# Properties predicted by machine learning for materials that may not exist (not calculations)

Y₉Sc₃Sb₈P₄ (Immm); ML-r2SCAN; shear modulus μ: 44.7 GPa
Be₃CdGe₄ (P6̄m2); ML-r2SCAN; shear modulus μ: 32.3 GPa
Cr₃Sb₂S₂ (R3̄m); ML-r2SCAN; shear modulus μ: 34.9 GPa
HgH2PO4 (P21/c); ML-r2SCAN; shear modulus μ: 12.1 GPa